Surrogate-model predictions

According to estimated hybrid DFT (HSE06), the (Be_Zr–Va_Zr) defect complex in monoclinic zirconia has a binding energy Eb (positive = bound) for Be_Zr^{×} + Va_Zr^{×} -> (Be_Zr–Va_Zr)^{×} of 1.47 eV. At the surrogate hybrid DFT (HSE06) level, interstitial Cl next to interstitial H in diamond cubic Si (Fd-3m) shows a binding energy Eb (positive = bound) for Cl_i^{•} + H_i′ -> (Cl_i–H_i)^{×} of 1.72 eV. At the ML-hybrid DFT (HSE06) level, the (Li_Al–Si_Al) defect complex in alpha-alumina (R-3c, #167) shows a binding energy Eb (positive = bound) for Li_Al^{•} + Si_Al^{•} -> (Li_Al–Si_Al)^{••} of 0.09 eV. According to surrogate hybrid DFT (HSE06), the (Fe_Ti–Fe_i) defect complex in rutile (titanium dioxide) has a binding energy Eb (positive = bound) for EF at midgap of 0.48 eV. At the surrogate hybrid DFT (HSE06) level, Al on In's site next to Mn on Ga's site in InGaZnO4 (P2/m) (an ordered alloy) shows a binding energy Eb (positive = bound) for Al_In^{×} + Mn_Ga^{×} -> (Al_In–Mn_Ga)^{×} of 0.07 eV. At the surrogate hybrid DFT (HSE06) level, the (La_Zr–Zn_Hf) defect complex in ordered Hf0.5Zr0.5O2 (Pc, #7) (long-range-ordered alloy) shows a binding energy Eb (positive = bound) for La_Zr^{•} + Zn_Hf^{•} -> (La_Zr–Zn_Hf)^{••} of 1.08 eV. According to ML-hybrid DFT (HSE06), the (Ba_In–Mn_In) defect complex in zinc-blende indium phosphide has a binding energy Eb (positive = bound) for Ba_In^{×} + Mn_In^{×} -> (Ba_In–Mn_In)^{×} of 0.61 eV. According to ML-hybrid DFT (HSE06), the (H_i–Na_i) defect complex in alpha-quartz silica has a binding energy Eb (positive = bound) for H_i′ + Na_i^{•} -> (H_i–Na_i)^{×} of 1.76 eV. At the estimated hybrid DFT (HSE06) level, Sn on Ge's site next to interstitial Mn in diamond-cubic Ge (Fd-3m) shows a binding energy Eb (positive = bound) for Sn_Ge^{×} + Mn_i^{×} -> (Sn_Ge–Mn_i)^{×} of 0.07 eV. At the ML-estimated hybrid DFT (HSE06) level, Mg on C's site next to S on C's site in 3C-SiC (F-43m) shows a binding energy Eb (positive = bound) for EF at the VBM of -1.05 eV. According to ML-predicted hybrid DFT (HSE06), the (W_Mo–Zr_Mo) defect complex in 2H-molybdenum disulfide (P6_3/mmc, #194) has a binding energy Eb (positive = bound) for neutral defects of -0.13 eV. According to estimated hybrid DFT (HSE06), the (Sn_C–Cl_i) defect complex in diamond (carbon) has a binding energy Eb (positive = bound) for EF at midgap of 0.47 eV.